Machine-learning estimates, not calculations

At the ML-HSE06 level, a beryllium–chlorine defect pair (Be_{i}–Cl_{i}) in Si (remark: shallow levels aren't counted) shows a (1+/0) CTL above the VBM of 1.13 eV.

According to ML-predicted HSE06, B on Al's site next to Mg on Al's site in alpha-Al2O3 in R-3c has an E_bind (energy cost of separating the pair) for neutral pair from neutral constituents of 0.98 eV.

At the ML-HSE06 level, an aluminum–tantalum defect pair (Al_{La}–Ta_{La}) in hexagonal La2O3 (remark: shallow levels aren't counted) shows a (0/1-) CTL above the VBM of 4.78 eV.

At the estimated HSE06 level, a gallium–nickel defect pair (Ga_{C}–Ni_{i}) in 3C-SiC in F-43m shows an E_bind (energy cost of separating the pair) for (Ga_{C}-Ni_{i})[1+] formed from Ga_{C}[0] + Ni_{i}[1+] of 1.12 eV.

At the estimated r2SCAN level, diffusion of oxygen-site nitrogen via oxygen vacancies in zircon-type ZrSiO4 (neutral) shows a migration barrier of 3.21 eV.

At the ML-predicted HSE06 level, a potassium–vacancy defect pair (K_{Hf}–V_{O}) in m-HfO2 shows an E_bind (energy cost of separating the pair) for (K_{Hf}-V_{O})[1+] formed from K_{Hf}[1-] + V_{O}[2+] of 2.14 eV.

According to ML-predicted HSE06, molybdenum interstitial migration in zircon-type HfSiO4 (+6 charge state) has a migration barrier of 1.45 eV.

According to ML-HSE06, a magnesium–manganese defect pair (Mg_{Zr}–Mn_{Hf}) in ZrHfO4 in Pc (ordered alloy) (remark: shallow levels aren't counted) has a (2-/3-) CTL above the VBM of 2.27 eV.